Surrogate-model predictions

Q: What does surrogate r2SCAN+rVV10 give for BaAg<sub>2</sub>(011) on a MgTe(10-10) substrate (remark: this method failed a lab check: work of separation)?
A: The work of separation is 0.67 J/m².

Q: What does surrogate r2SCAN+rVV10 give for P6222 TaGe2(0001) on Fm-3m GeTe(111) (remark: this method failed a lab check: work of separation)?
A: The work of separation is 1.41 J/m².

Task: estimate the surrogate r2SCAN+rVV10 result for Pm-3m Ba3SnO(111) on P-3m1 PtSe2(0001).
Answer: work of separation 1.43 J/m²

Task: estimate the surrogate r2SCAN+rVV10 result for Co<sub>2</sub>B(101) on a CeO<sub>2</sub>(111) substrate (remark: this method failed a lab check: work of separation).
Answer: work of separation 1.87 J/m²

Q: What does surrogate r2SCAN+rVV10 give for Au(111) on LiGaO2(010) (β-NaFeO2 structure) (remark: this method failed a lab check: a work of adhesion's change between two substrates)?
A: The work of separation is 0.85 J/m².

Q: What does surrogate r2SCAN+rVV10 give for Fd-3m ZnCr2O4(110) on P-4m2 InGaAs2(112) [zincblende (110)]?
A: The work of separation is 1.28 J/m².

Q: What does surrogate r2SCAN+rVV10 give for CoGe(001) on a ThO<sub>2</sub>(111) substrate (remark: this method failed a lab check: work of separation)?
A: The work of separation is 1.61 J/m².

Task: estimate the surrogate r2SCAN+rVV10 result for Cmcm YGe3(010) on Cmcm ScGe2(021).
Answer: work of separation 2.17 J/m²